Estimates from a network trained on simulations (not calculations)

## Zr$_{0.7}$Nb$_{0.3}$Se$_{1.31}$N$_{0.56}$/4H-SiC gate stack
ML-r²SCAN with hybrid band edges results
remark: a learned potential made the glass; this method failed a lab check
conduction band offset (insulator relative to the semiconductor): -0.11 eV

## Hf$_{0.9}$Sc$_{0.1}$O$_{1.95}$/SiGe gate stack
ML-r²SCAN with hybrid band edges results
remark: a learned potential made the glass; this method failed a lab check
conduction band offset (insulator relative to the semiconductor): 2.05 eV

## RhO$_{1.29}$N$_{0.14}$/Si gate stack
ML-r²SCAN with hybrid band edges results
remark: a learned potential made the glass; this method failed a lab check
conduction band offset (insulator relative to the semiconductor): 0.56 eV

## Mg$_{0.8}$Ga$_{0.2}$O$_{1.1}$/GaN gate stack
ML-r²SCAN with hybrid band edges results
remark: a learned potential made the glass; this method failed a lab check
conduction band offset (insulator relative to the semiconductor): 0.73 eV

## Si$_{2}$Lu$_{2}$O$_{7}$/4H-SiC gate stack
ML-r²SCAN with hybrid band edges results
remark: a learned potential made the glass; this method failed a lab check
conduction band offset (insulator relative to the semiconductor): 1.54 eV

## Al$_{0.6}$Zr$_{0.4}$O$_{1.03}$N$_{0.44}$/InGaAs$_{2}$ gate stack
ML-r²SCAN with hybrid band edges results
remark: a learned potential made the glass; this method failed a lab check
conduction band offset (insulator relative to the semiconductor): 2.23 eV

## Ta$_{0.9}$Ga$_{0.1}$O$_{2.4}$/GaN gate stack
ML-r²SCAN with hybrid band edges results
remark: a learned potential made the glass; this method failed a lab check
conduction band offset (insulator relative to the semiconductor): 1.31 eV

## Sc$_{0.9}$Ta$_{0.1}$O$_{1.37}$N$_{0.15}$/Si gate stack
ML-r²SCAN with hybrid band edges results
remark: a learned potential made the glass; this method failed a lab check
conduction band offset (insulator relative to the semiconductor): 1.33 eV

## amorphous Sc0.9Be0.1O1.45 on GaN
ML-r²SCAN with hybrid band edges results
remark: a learned potential made the glass; this method failed a lab check
conduction band offset (insulator relative to the semiconductor): 1.77 eV

## B$_{2}$Sr$_{2}$O$_{5}$/GaN gate stack
ML-r²SCAN with hybrid band edges results
remark: a learned potential made the glass; this method failed a lab check
conduction band offset (insulator relative to the semiconductor): 2.32 eV

## amorphous Ge0.9Zn0.1O1.9 on 4H-SiC
ML-r²SCAN with hybrid band edges results
remark: a learned potential made the glass; this method failed a lab check
conduction band offset (insulator relative to the semiconductor): -0.12 eV

## Si$_{0.7}$Ta$_{0.3}$O$_{2.15}$/Si$_{3}$Ge gate stack
ML-r²SCAN with hybrid band edges results
remark: a learned potential made the glass; this method failed a lab check
conduction band offset (insulator relative to the semiconductor): 1.75 eV

## BO$_{1.29}$N$_{0.14}$/SiGe gate stack
ML-r²SCAN with hybrid band edges results
remark: a learned potential made the glass; this method failed a lab check
conduction band offset (insulator relative to the semiconductor): 4.02 eV

## Mg$_{0.9}$Hf$_{0.1}$O$_{1.1}$/4H-SiC gate stack
ML-r²SCAN with hybrid band edges results
remark: a learned potential made the glass; this method failed a lab check
conduction band offset (insulator relative to the semiconductor): -0.03 eV

## La$_{0.8}$Sc$_{0.2}$O$_{1.5}$/GaP gate stack
ML-r²SCAN with hybrid band edges results
remark: a learned potential made the glass; this method failed a lab check
conduction band offset (insulator relative to the semiconductor): 1.36 eV

## amorphous B0.6Ta0.4O1.9 on GaN
ML-r²SCAN with hybrid band edges results
remark: a learned potential made the glass; this method failed a lab check
conduction band offset (insulator relative to the semiconductor): 1.90 eV

## amorphous SrTiO3 on GaN
ML-r²SCAN with hybrid band edges results
remark: a learned potential made the glass; this method failed a lab check
conduction band offset (insulator relative to the semiconductor): 1.69 eV

## Ga$_{0.8}$Si$_{0.2}$O$_{1.16}$N$_{0.29}$/InAlAs$_{2}$ gate stack
ML-r²SCAN with hybrid band edges results
remark: a learned potential made the glass; this method failed a lab check
conduction band offset (insulator relative to the semiconductor): 0.13 eV

## B$_{0.8}$Ge$_{0.2}$Te$_{1.6}$/4H-SiC gate stack
ML-r²SCAN with hybrid band edges results
remark: a learned potential made the glass; this method failed a lab check
conduction band offset (insulator relative to the semiconductor): 0.66 eV

## TaO$_{1.82}$N$_{0.45}$/monolayer WSe$_{2}$ gate stack
ML-r²SCAN with hybrid band edges results
remark: a learned potential made the glass; this method failed a lab check
conduction band offset (insulator relative to the semiconductor): 0.05 eV

## Tb$_{0.9}$Ta$_{0.1}$O$_{1.6}$/4H-SiC gate stack
ML-r²SCAN with hybrid band edges results
remark: a learned potential made the glass; this method failed a lab check; 4f levels left out
conduction band offset (insulator relative to the semiconductor): -0.03 eV

## Zr$_{0.9}$Si$_{0.1}$O$_{1.22}$N$_{0.52}$/In$_{2}$AsP gate stack
ML-r²SCAN with hybrid band edges results
remark: a learned potential made the glass; this method failed a lab check
conduction band offset (insulator relative to the semiconductor): 1.99 eV

## Zn$_{0.7}$Y$_{0.3}$O$_{0.7}$N$_{0.3}$/GaN gate stack
ML-r²SCAN with hybrid band edges results
remark: a learned potential made the glass; this method failed a lab check
conduction band offset (insulator relative to the semiconductor): -0.30 eV

## Hf$_{0.8}$Cr$_{0.2}$O$_{1.71}$Zr$_{0.19}$/GaN gate stack
ML-r²SCAN with hybrid band edges results
remark: a learned potential made the glass; this method failed a lab check
conduction band offset (insulator relative to the semiconductor): 1.43 eV

## Nb$_{0.9}$Hf$_{0.1}$O$_{2.45}$/SiGe$_{3}$ gate stack
ML-r²SCAN with hybrid band edges results
remark: a learned potential made the glass; this method failed a lab check
conduction band offset (insulator relative to the semiconductor): 0.72 eV

## Al$_{0.7}$Nb$_{0.3}$O$_{1.8}$/4H-SiC gate stack
ML-r²SCAN with hybrid band edges results
remark: a learned potential made the glass; this method failed a lab check
conduction band offset (insulator relative to the semiconductor): 0.26 eV

## Y$_{0.8}$Ca$_{0.2}$O$_{1.4}$/monolayer WSe$_{2}$ gate stack
ML-r²SCAN with hybrid band edges results
remark: a learned potential made the glass; this method failed a lab check
conduction band offset (insulator relative to the semiconductor): 2.72 eV

## Zr$_{0.7}$Al$_{0.3}$O$_{1.85}$/Ge gate stack
ML-r²SCAN with hybrid band edges results
remark: a learned potential made the glass; this method failed a lab check
conduction band offset (insulator relative to the semiconductor): 2.37 eV

## amorphous Mg0.6La0.4O1.2 on monolayer WS2
ML-r²SCAN with hybrid band edges results
remark: a learned potential made the glass; this method failed a lab check
conduction band offset (insulator relative to the semiconductor): 3.19 eV

## Be$_{0.6}$Zr$_{0.4}$O$_{1.02}$N$_{0.25}$/GaN gate stack
ML-r²SCAN with hybrid band edges results
remark: a learned potential made the glass; this method failed a lab check
conduction band offset (insulator relative to the semiconductor): 1.36 eV

## Si$_{0.6}$Sr$_{0.4}$O$_{1.6}$/Si gate stack
ML-r²SCAN with hybrid band edges results
remark: a learned potential made the glass; this method failed a lab check
conduction band offset (insulator relative to the semiconductor): 2.12 eV

## YTaO$_{4}$/SiGe gate stack
ML-r²SCAN with hybrid band edges results
remark: a learned potential made the glass; this method failed a lab check
conduction band offset (insulator relative to the semiconductor): 1.57 eV